Properties predicted by machine learning for known or invented materials (not first-principles results)

We ran ML-r²SCAN on (TeO₂)₀.₄(HfO₂)₀.₃₆(TiO₂)₀.₂₄ glass (remark: a learned potential made the glass) and found that its static dielectric constant is 18.9.

When Tb₂LiGe₂B₂₈ (space group P1) is calculated with ML-HSE06 (remark: 4f levels left out), the estimated band gap is 0.63 eV.

When Dy₄Be₆As₆S₃ (space group C2/m) is calculated with ML-DD-RSH-CAM (remark: 4f levels left out), the estimated band gap is 0.73 eV.

When Ge₁₆Sb₁₄Te₂₃Se₄₇ glass (at.%) is calculated with ML-r2SCAN+rVV10 (remark: a learned potential made the glass), the Young's modulus is 17.2 GPa.

We ran ML-HSE06 on MoTiN₂ (space group P6̄m2) and found that its estimated band gap is 0.00 eV.

We ran ML-r2SCAN+rVV10 on I4/mmm Y2BiO2(103) on I4/mcm V5Si3(110) (remark: this method failed a lab check) and found that its work of separation is 2.11 J/m².

When CaFe2O4-type Gd₂BaO₄ is calculated with ML-HSE06, the estimated band gap is 4.68 eV.

We ran ML-r2SCAN+rVV10 on the interface between Mg(0001) and C-terminated WC(0001) (remark: this method failed a lab check) and found that its work of separation is 4.45 J/m².